Estimates for ideal, clean interfaces

Compound; Theory; Remark; Work of separation [J/m²]
Nb3Se4(10-10) (P63/m)/Rb2PtCl6(110) (Fm-3m); ML-estimated r2SCAN+rVV10; this method failed a lab check: work of separation; 1.05
Cu(110) (Fm-3m)/TmTl(100) (Pm-3m); ML-estimated r2SCAN+rVV10; -; 3.19
LaAlO3(11-20) (R-3c)/Ca2Ga2O5(010) (Ima2); ML-estimated r2SCAN+rVV10; -; 2.91
P4/mmm NbIr(100) on P63/mmc Mg(10-11); ML-estimated r2SCAN+rVV10; -; 3.63
P4/mmm TiAl(110) on C2/m Y2Si2O7(110); ML-estimated r2SCAN+rVV10; this method failed a lab check: work of separation; 1.2
NbSb2(20-1) (C2/m)/La(111) (Fm-3m); ML-estimated r2SCAN+rVV10; -; 2.46
Pm-3m TmAu(110) on I4/mmm Sm2O2Te(103); ML-estimated r2SCAN+rVV10; this method failed a lab check: work of separation; 1.5
MgPd(110) (Pm-3m)/ZrCoBi(110) (F-43m); ML-estimated r2SCAN+rVV10; this method failed a lab check: work of separation; 2.5
Ir2P(110) (Fm-3m)/BiI3(01-12) (R-3); ML-estimated r2SCAN+rVV10; this method failed a lab check: work of separation; 1.07
YbSi2(10-11) (P6/mmm)/MoN(11-20) (P63mc); ML-estimated r2SCAN+rVV10; -; 2.63
SrF2(111) (Fm-3m)/ZnSe(111)B (F-43m); ML-estimated r2SCAN+rVV10; -; 0.54
P4/mmm PdHg(101) on P63/mmc Nb2AlC(10-10); ML-estimated r2SCAN+rVV10; -; 1.93
Ba2PCl(0001) (R-3m)/BaCu2Se2(001) (Pnma); ML-estimated r2SCAN+rVV10; -; 0.79
Sn(100) (I41/amd)/CaBr2(010) (Pnnm); ML-estimated r2SCAN+rVV10; this method failed a lab check: work of separation; 0.22
Cr3C2(100) (Pnma)/Pd3Sn(100) (Pm-3m); ML-estimated r2SCAN+rVV10; -; 4.14
W2C(101) (Pbcn)/Y2BiO2(101) (I4/mmm); ML-estimated r2SCAN+rVV10; -; 2.65
AlB2(0001) (P6/mmm)/YSi2(11-20) (P6/mmm); ML-estimated r2SCAN+rVV10; -; 1.76
NdSe(100) (Fm-3m)/CsCl(100) (Pm-3m); ML-estimated r2SCAN+rVV10; this method failed a lab check: work of separation; 0.51
NiAl(110) (Pm-3m)/BaO(100) (Fm-3m); ML-estimated r2SCAN+rVV10; this method failed a lab check: work of separation; 0.98
V(100) (Im-3m)/TaB2(10-11) (P6/mmm); ML-estimated r2SCAN+rVV10; -; 4.37
Mo2B(211) (I4/mcm)/CoPt(101) (P4/mmm); ML-estimated r2SCAN+rVV10; -; 4.55
Ca(110) (Fm-3m)/MoP(10-10) (P-6m2); ML-estimated r2SCAN+rVV10; -; 2.86
ErSb(100) (Fm-3m)/BaZrO3(110) (Pm-3m); ML-estimated r2SCAN+rVV10; this method failed a lab check: work of separation; 1.12
YCo5(10-10) (P6/mmm)/Ag(100) (Fm-3m); ML-estimated r2SCAN+rVV10; -; 2.69